Surrogate-model predictions for materials that may not exist (not first-principles results)

* A15 W, dilute Mn solute: ML-r2SCAN heat of solution from its element 0.5 eV
* amorphous Ni51Y49: ML-r2SCAN (remark: a learned potential made the glass) formation energy -0.3 eV/atom
* InAlP (In fraction 0.3125)/AlAsP (P fraction 0.875) heterojunction, coherently strained to (001)-oriented GaAs0.375P0.625: ML-HSE06 + SOC (remark: this method failed a lab check) hole barrier from the first layer into the second 0.2 eV
* YZrTe3 (C2/m), (001) surface: ML-r2SCAN+rVV10 work function 3.6 eV
* IrZn2PdO6 (P21/c), (010) surface, from the bulk band edges: ML-r2SCAN ionization potential 5.8 eV
* Ni2Ge(001) contact on InGaAs2(100) [zincblende (110)], fit 4: ML-r2SCAN+rVV10 with HSE06 band edges (remark: this method failed a lab check) electron barrier 0.0 eV
* Sn2HgAu2O4 (Cm): ML-r2SCAN+rVV10 estimated band gap 0.0 eV
* SmOBr (P4/nmm), V_{Sm} defect, defect formation energy minimized over growth conditions: ML-r2SCAN+rVV10 with HSE06 band edges (remark: further charges may be stable) formation energy with Fermi level in mid gap 2.1 eV
* Ag3CeLi2Cl9 (P3m1), (11-20) surface: ML-r2SCAN surface energy 0.2 J/m²
* BaSe (Fm-3m), Sb on Se's site: ML-HSE06 (remark: further charges may be stable) transition level above valence band (+1/0) 0.6 eV
* SnO(001)/GaAs(110): ML-r2SCAN+rVV10 with HSE06 band edges valence offset (film less substrate) 0.2 eV
* AlFe2ScN (I4mm): ML-r2SCAN bulk modulus 140 GPa